compound  symmetry  functional  reflectance (633 nm) [%]
Sr₂CaAgPt  C2/m  ML-DFT (r2SCAN)  57
Li₇W₅O₂₁  P6₃/mmc  ML-DFT (r2SCAN)  10
ScHfRuZn  P3̄m1  ML-DFT (r2SCAN)  51
Mg₄ZnGa₆W₃  Pmmm  ML-DFT (r2SCAN)  51
Zn₂GaSn₃Rh₆Au₃  C2/m  ML-DFT (r2SCAN)  55
Sr2NiSbO6  Fm-3m  ML-DFT (r2SCAN)  6
CoRhGe₂  P2₁/m  ML-DFT (r2SCAN)  50
Sc₂RhGe₂  P4/mbm  ML-DFT (r2SCAN)  45
MoMnAs₂  R3̄m  ML-DFT (r2SCAN)  49
Ca₃Nd₂Al₇Ni₃W₄  P6/mmm  ML-DFT (r2SCAN)  54
LaY7Mg4Ge16Pd12  I41md  ML-DFT (r2SCAN)  51
Mg14In7Ag8Pd2  P-62m  ML-DFT (r2SCAN)  78
LaYInAl  P4mm  ML-DFT (r2SCAN)  61
Ir₂PdCu₈  Immm  ML-DFT (r2SCAN)  64
Pt2VB  P4/mmm  ML-DFT (r2SCAN)  56
Ca2Au3Ga  Fmmm  ML-DFT (r2SCAN)  60
NdPtIn  P6̄2m  ML-DFT (r2SCAN)  51
La₃Ag₄Zn₄  Immm  ML-DFT (r2SCAN)  68
TaNb3VW2  P-31m  ML-DFT (r2SCAN)  57
Y₂ScCu  Pnma  ML-DFT (r2SCAN)  56
Ba₄MgZn₃Bi₈  P2/m  ML-r²SCAN+rVV10  41
Ca₂CuIn₃  Cm  ML-DFT (r2SCAN)  61
W2PtS5  Cm  ML-DFT (r2SCAN)  33
SrGaAl₃  Cmcm  ML-DFT (r2SCAN)  58